C$_{20}$H$_{16}$Cl$_2$N$_2$O$_4$Zn$_2$ (P$\bar{1}$) by ML-r2SCAN+rVV10 -> elastic constant (C11) 24 GPa
MgNi$_2$O$_4$ (P$\bar{1}$) by ML-r2SCAN+U -> elastic constant (C13) 90 GPa